Learned estimates of DFT results (not calculations):

Within ML-r²SCAN+rVV10, bilayer NbFeS3 (remark: this method failed a lab check) is found to have a work of separation W_sep of 0.331 J/m².
Mg4B2S6O25 (space group P-3) (temp. 300 K) was studied in ML-r²SCAN, where its isotopically pure lattice thermal conductivity equals 3.12 W/(m·K).
Ca7YF17 (space group F-43m) was studied in ML-HSE, where its predicted band gap equals 9.28 eV.
BaPtTa2O8 (space group P-3) (temp. 300 K) was studied in ML-r²SCAN, where its isotopically pure lattice thermal conductivity equals 2.51 W/(m·K).